Estimates, from a fitted model

# ML-estimated formation enthalpy [eV/atom]; ML-estimated tensile modulus [GPa]; ML-estimated melting point T_m [K]
GdCo4Cd: -0.14, 121, 1481
Cd3Fe4S3O18: -1.60, 94, 1156
LuBr3: -2.12, 24.0, 1227
CeMg2H7: -0.44, 101, 1042
CeC (Fm-3m): -0.48, 112, 2218
NbO(VO4): -2.60, 115, 1535
Na6MgO4: -1.78, 83, 1322
Ag3As: 0.03, 65, 915
Gd2SeCl4: -2.49, 54, 1136
V20O27: -2.52, 216, 2137
V3Au2: -0.08, 165, 1575
ordered ZnTe0.25Se1.75: -0.50, 57, 1005
Tc3WO12: -1.57, 57, 882
IrMnPd2: -0.21, 220, 1741
BaP: -1.18, 51, 1529
V1.88Ti0.12O3: -2.60, 211, 2069
Bi6Ni(GeS7)2: -0.37, 53, 1023
NiH2: 0.01, 158, 902
Ca4Sb3: -1.12, 54, 1686
CrSiNi2: -0.37, 170, 1511
ZrBr4 (C2/c): -1.58, 16.2, 598
KFe(MoO4)2: -1.98, 46.6, 1223
Pr2Se5O13: -1.75, 58, 972
TaInIr: -0.39, 179, 1871
monoclinic CrH4PbO6 (C2/c): -1.25, 34.8, 666
Sr3C2O3F8: -3.18, 62, 1023
Zr2Cd: -0.15, 112, 1553
hexagonal CrBi (P63/mmc): 0.05, 80, 1153
Cu2Si0.2Ge0.8Te3: -0.14, 58, 909
NaCs2NdBr6: -2.17, 21.6, 1020
CsEu3F10: -3.94, 66, 1216
cubic TlIn13 (Fm-3c): -0.04, 19.7, 401